Machine-learning estimates for possibly hypothetical materials

ML-r2SCAN+U run on Ba9Na2La12Mn4O32 (space group P-1), at 300 K finished: isotopically pure lattice thermal conductivity = 1.4 W/(m K)
ML-r²SCAN run on crystalline Be/amorphous ZrO2 interface (remark: a learned potential made the glass; this method failed a lab check) finished: effective work function = 3.9 eV
ML-HSE06 run on In5GaS6 (space group P21/m) finished: predicted band gap = 1.6 eV
ML-r²SCAN run on Ni2MgSn (space group Fm-3m), (221) surface finished: work function = 4.0 eV
ML-r²SCAN run on Y2Ni3Ge5 (space group Ibam, orthorhombic) finished: plasma frequency = 3.3 eV
ML-r²SCAN run on Ti2IrBe (space group P1, triclinic) finished: predicted band gap = 0.0 eV
ML-r²SCAN run on Sc3ZnH(100) surface (space group Pnma, orthorhombic) finished: work function = 3.1 eV
an ML model of a dielectric-dependent hybrid with spin–orbit coupling run on interface of Ba0.5Pb0.5Sn0.5Ti0.5O3 with BaSnxTi1−xO3 (x = 0.5) on a (001) KTaO3 substrate (remark: this method failed a lab check) finished: hole barrier from the first layer into the second = 0.6 eV